Values estimated by a neural network for possibly hypothetical materials (not first-principles results).

* Nd2S3 (P21/m): ML-r²SCAN effective mass (holes) 0.88 m_0
* Zr4Zn7Al10 (P-3): ML-r²SCAN estimated energy band gap 0.00 eV
* MgB7 (Amm2), (001) surface plane: ML-r²SCAN VBM depth below vacuum 4.25 eV
* La2HfCrGa3C (Amm2): ML-r²SCAN intraband plasma frequency 1.98 eV
* Ca2Zr5N8 (C2/m), C_{N} center, at the allowed chemical potentials that minimize its formation energy: ML-r²SCAN with HSE06 band edges (remark: further charges may be stable) defect formation energy with E_F halfway between the VBM and CBM 1.96 eV
* CrFe4Ga (Imma), (101) surface: ML-r²SCAN E_vac − E_F 4.15 eV
* Zr3TiC4 (R-3m), V_{C}^0 center, C-rich chemical potentials: ML-r²SCAN E_f 0.56 eV
* VGa8 (I4/mmm), (301) surface plane: ML-RPBE adsorption energy of atomic hydrogen at the GGA-RPBE level 0.16 eV